These calculated values have been blurred a little, so none is exact

| Compound | Symmetry | System | Functional | Remark | Result |
|---|---|---|---|---|---|
| monoclinic HfO₂ | - | complex formed by Zr substituting for Hf and Y substituting for Hf (Zr_Hf–Y_Hf) | approximate HSE06 | - | (-/0) charge transition level above the VBM 0.33 eV |
| InGaZnO₄ | P2/m | Bᵢ diffusion, ordered crystalline, +3 charge state | approximate r2SCAN | - | energy barrier for migration along [0 1 0] 0.99 eV |
| wurtzite AlN | - | complex formed by a vacant Al site and Zn substituting for Al (Va_Al–Zn_Al) | approximate HSE06 | Zn_Al–v_Al can rearrange into a lower defect | (2-/-) charge transition level above the VBM 2.5 eV |